Machine-learning estimates, not calculations

## α-quartz SiO2 (space group P3221), interstitial Cr next to interstitial Li
ML-predicted HSE results
remark: shallow levels aren't counted
(+1/0) thermodynamic transition level above the valence band edge: 5.73 eV

## HfO2 (space group Pca21), C on O's site next to Na on Hf's site
estimated HSE results
pair binding energy for neutral defects (positive = bound): 7.64 eV

## GeO2 (space group P42/mnm), As migration by the interstitial mechanism, rutile, charge +5
ML-estimated HSE results
migration barrier: 1.3 eV

## AlN (space group P6₃mc, No. 186), C diffusing interstitially, wurtzite, neutral charge state
estimated r²SCAN results
migration barrier: 1.86 eV

## 2H-MoS₂, O_{S}-Cuᵢ
ML-estimated HSE results
pair binding energy for (O_{S}–Cuᵢ)× from O_{S}× + Cuᵢ× (positive = bound): 0.23 eV

## wurtzite GaN (space group P63mc), B on Ga's site next to interstitial O
surrogate HSE results
remark: shallow levels aren't counted
(+1/0) thermodynamic transition level above the valence band edge: 0.62 eV

## monoclinic Ga₂O₃, Ca_{Ga}-V_{O}
ML-predicted HSE results
pair binding energy for (Ca_{Ga}–V_{O})′ from Ca_{Ga}′ + V_{O}× (positive = bound): 0.31 eV

## romarchite (SnO), W_{Sn}-W_{Sn}
ML-estimated HSE results
pair binding energy for (W_{Sn}–W_{Sn})•• from W_{Sn}• + W_{Sn}• (positive = bound): 0.35 eV

## zinc-blende ZnSe (space group F-43m), C on Se's site next to Ti on Zn's site
estimated HSE results
pair binding energy for (C_{Se}–Ti_{Zn})′ from C_{Se}′′ + Ti_{Zn}• (positive = bound): 1.29 eV

## rutile SnO₂ (space group P4₂/mnm, No. 136), As_{O}-Ni_{Sn}
estimated HSE results
pair binding energy for (As_{O}–Ni_{Sn})••••• from As_{O}••••• + Ni_{Sn}× (positive = bound): 2.96 eV

## HfSiO₄ (space group I4₁/amd, No. 141), Sr_{Si}-Coᵢ
ML-predicted HSE results
pair binding energy for (Sr_{Si}–Coᵢ)••• from Sr_{Si}• + Coᵢ•• (positive = bound): 0.75 eV

## Sc2O3 (space group Ia-3), Pt migration by the interstitial mechanism, bixbyite, charge +2
surrogate r²SCAN results
migration barrier: 1.83 eV

## zincblende GaAs, Fᵢ-Gaᵢ
ML-HSE results
pair binding energy for neutral defects (positive = bound): 1.93 eV

## C (space group Fd3̄m, No. 227), Sc_{C}-Se_{C}
ML-estimated HSE results
pair binding energy for neutral defects (positive = bound): 3.69 eV

## monoclinic ZrO2 (space group P21/c), Cu on Zr's site next to Nb on Zr's site
surrogate HSE results
pair binding energy for (Cu_{Zr}–Nb_{Zr})′ from Cu_{Zr}′′ + Nb_{Zr}• (positive = bound): 0.66 eV

## beta-Si₃N₄ (space group P6₃/m, No. 176), K_{Si}-Ti_{Si}
ML-estimated HSE results
remark: shallow levels aren't counted
(0/-1) thermodynamic transition level below the conduction band edge: 4.63 eV

## ZrSiO₄ (space group I4₁/amd, No. 141), Ti_{Si}-V_{O}
ML-predicted HSE results
pair binding energy for EF at the VBM (positive = bound): 0.47 eV

## wurtzite ZnO, P_{Zn}-Cᵢ
surrogate HSE results
pair binding energy for (P_{Zn}–Cᵢ)••• from P_{Zn}••• + Cᵢ× (positive = bound): 0.87 eV

## ZnTe (space group F-43m), Fe on Zn's site next to interstitial H
ML-predicted HSE results
pair binding energy for EF at the VBM (positive = bound): 0.23 eV

## bixbyite In2O3 (space group Ia-3), As on O's site next to Ca on In's site
ML-predicted HSE results
remark: shallow levels aren't counted
(+2/0) thermodynamic transition level above the valence band edge: 2.18 eV

## zincblende CdTe, O_{Te}-Sb_{Cd}
ML-predicted HSE results
pair binding energy for (O_{Te}–Sb_{Cd})′ from O_{Te}× + Sb_{Cd}• + 2 e⁻ (positive = bound): 0.31 eV

## wurtzite BeO (space group P6₃mc, No. 186), Ba_{Be}-Se_{O}
ML-HSE results
pair binding energy for neutral defects (positive = bound): 0.69 eV

## La2O3 (space group P-3m1), Si migration by the interstitial mechanism, hexagonal, charge -2
surrogate HSE results
migration barrier: 1.23 eV

## BN (space group P6₃/mmc, No. 194), Re diffusing interstitially, hexagonal, 1+ charge state
ML-r²SCAN results
migration barrier: 0.53 eV

## NiSi2 (space group Fm-3m), Mo migration by the vacancy mechanism, fluorite-type, on Si's site, paired with a vacancy of Si
ML-predicted r²SCAN results
migration barrier: 1.79 eV

## bixbyite Y₂O₃, Li_{Y}-N_{O}
ML-predicted HSE results
pair binding energy for neutral defects (positive = bound): 3.48 eV

## tetragonal SrTiO3 (space group I4/mcm), Al on Ti's site next to In on Ti's site
surrogate HSE results
pair binding energy for (Al_{Ti}–In_{Ti})′′ from Al_{Ti}′ + In_{Ti}′ (positive = bound): -0.13 eV

## 4H-SiC, Si_{C}-Feᵢ
surrogate HSE results
pair binding energy for (Si_{C}–Feᵢ)• from Si_{C}× + Feᵢ• (positive = bound): 0.55 eV

## diamond-cubic Ge (space group Fd3̄m, No. 227), V_{Ge}-Clᵢ
ML-HSE results
pair binding energy for (V_{Ge}–Clᵢ)× from V_{Ge}′ + Clᵢ• (positive = bound): 2.07 eV

## diamond cubic Si, defect pair of a Na interstitial defect and a vanadium interstitial defect
estimated HSE results
pair binding energy for EF at the VBM (positive = bound): -0.5 eV

## CaF₂ (space group Fm3̄m, No. 225), V_{Ca}-mediated B_{Ca} diffusion, fluorite-type, 1- charge state
ML-r²SCAN results
migration barrier: 1.38 eV

## rutile TiO₂, Al_{Ti}-B_{Ti}
ML-predicted HSE results
pair binding energy for (Al_{Ti}–B_{Ti})• from Al_{Ti}× + B_{Ti}• (positive = bound): 0.85 eV